Estimates, from a fitted model

Columns: ML-estimated T_m [K]; ML-estimated thermal conductivity [W/(m K)]
GdB2 2340, 30.3
RbGa4Cl 717, 12.5
Ag2Sb2Se6Sn (P-3, no. 147) 805, 0.375
Tl2Pd3Br8 605, 0.71
WIN 1416, 11.8
Rb2LiInF6 1191, 1.95
CsTcO4 816, 1.55
TlBrO3 (Pm-3m, no. 221) 591, 1.11
Ca3ZnAgBr9 781, 0.54
Ba2Sn 1337, 0.70
GeGa 505, 15.9
MnAlFeTe4 1027, 1.81
TlSiNi 967, 29.9
BrCl (P21/c, no. 14) 218, 1.21
CsCd2Cl5 (I4/mcm, no. 140) 787, 0.67
Na3YGe2O7 1495, 2.46
EuAu3 1357, 28.1
CaGa2Te4 1149, 1.07
Cl20Cs9Na2Tb3 1033, 0.492
LaCu 972, 20.1
EuCd3SiHgTe7 1044, 0.57
Rb2ZnSb2Se5 881, 0.61
SrYCuSe3 1502, 1.39
VB4 2438, 54
MgSiF6 916, 6.6
Sr3YHoTe2O10 1733, 1.25
Os3Sn7 1574, 11.7
SmRu6 2008, 17.6
SrMn3I3Cl5 859, 0.75
ZnHo2S4 1778, 2.77
La26As8In9 1583, 8.5
LiBrO3 (P213, no. 198) 574, 1.43